Li3MgNi3OsO8 [P2] | ML-r²SCAN+U | shear modulus: 85 GPa
ScY₅N₆ [C2/m] | ML-r²SCAN | shear modulus: 131 GPa